Ta45La37S18 glass (at.%) / ML-r2SCAN with HSE06's shift (remark: a learned potential made the glass; this method failed a lab check) / estimated Tauc gap: 2.59 eV
amorphous Al73Ca27 oxynitride with 41% N / ML-r2SCAN with HSE06's shift (remark: a learned potential made the glass; this method failed a lab check) / estimated Tauc gap: 4.14 eV
amorphous Si78Ti22 oxynitride with 10% N / ML-r2SCAN with HSE06's shift (remark: a learned potential made the glass; this method failed a lab check) / estimated Tauc gap: 4.26 eV
amorphous Ta88Al8Zr4 oxide / ML-r2SCAN with HSE06's shift (remark: a learned potential made the glass; this method failed a lab check) / estimated Tauc gap: 4.71 eV